Task: estimate the ML-RPBE result for a (103)-oriented surface of orthorhombic intermetallic SrAg$_{2}$Sc$_{5}$ (Immm).
Answer: adsorption energy of H by RPBE -0.86 eV

Task: estimate the ML-r2SCAN meta-GGA result for a (100)-oriented surface of orthorhombic intermetallic CrFe$_{6}$Y$_{4}$Al (Immm).
Answer: surface energy 1.59 J/m²

Task: estimate the ML-r2SCAN meta-GGA result for a dilute In solute in hexagonal Ru (ruthenium metal) (P6$_{3}$/mmc).
Answer: heat of solution from its element 1.22 eV

Q: What does ML-r2SCAN meta-GGA give for La in Al at 500 K?
A: The free energy of segregation to grain boundaries is -1.82 eV.

Q: What does ML-r²SCAN+rVV10 give for Ba2Ag2Se3 (C2/m)?
A: The formation energy is -1.37 eV per atom.

Q: What does ML-r2SCAN meta-GGA give for melt-quenched amorphous Sc$_{17.2}$Si$_{9.2}$Al$_{7.6}$La$_{4.2}$O$_{61.8}$ (remark: a learned potential made the glass)?
A: The formation energy is -3.39 eV/atom.

Q: What does ML-r2SCAN meta-GGA give for (B,Pr)O$_{x}$-inserted amorphous SiO$_{2}$/HfO$_{2}$ (inserted cations: 75% B, 25% Pr) (remark: a learned potential made the glass; this method failed a lab check; the HfO2 is largely crystalline)?
A: The threshold shift is -0.330 V.

Task: estimate the ML-HSE06 hybrid DFT result for monoclinic cesium thallium mercury selenide CsTlHg$_{2}$Se$_{4}$ (P2/c).
Answer: electronic permittivity 6.48

Task: estimate the ML-HSE06 hybrid DFT result for trigonal Sr$_{3}$As$_{4}$O$_{12}$I$_{2}$ (P$\bar{3}$).
Answer: predicted band gap 3.86 eV

Q: What does ML-r2SCAN meta-GGA give for a (101)-oriented surface of orthorhombic Zr$_{4}$TaTi$_{6}$Sn$_{8}$B (Pnma)?
A: The work function is 4.12 eV.

Q: What does ML-r2SCAN meta-GGA give for a-FeCoMoB (atomic ratio Fe:Co:Mo:B = 48:29:10:13) (remark: a learned potential made the glass)?
A: The density is 8.14 g/cm³.

Task: estimate the ML-r²SCAN+rVV10 result for a (010)-oriented surface of monoclinic GeSe (germanium monoselenide) (Cc).
Answer: surface energy 0.34 J/m²

Task: estimate the ML-r2SCAN meta-GGA result for tetragonal Tm$_{2}$Ge$_{2}$O$_{7}$ (thulium pyrogermanate) (P4$_{1}$2$_{1}$2) (remark: without LO-TO splitting).
Answer: highest zone-center phonon 894 cm⁻¹

Task: estimate the ML-HSE06 hybrid DFT result for cubic francium potassium rhodium fluoride Fr$_{2}$KRhF$_{6}$ (Fm$\bar{3}$m).
Answer: predicted band gap 4.67 eV

Task: estimate the ML-r²SCAN+rVV10 result for Pt3Sn(111) on GeO2(0001) (quartz structure) (remark: this method failed a lab check).
Answer: work of separation 0.40 J/m²

Task: estimate the ML-r2SCAN meta-GGA result for orthorhombic yttrium vanadium bismuth oxide YV$_{3}$Bi$_{2}$O$_{12}$ (Pccm) (at 300 kelvin).
Answer: isotopically pure lattice thermal conductivity 1.55 W/(m K)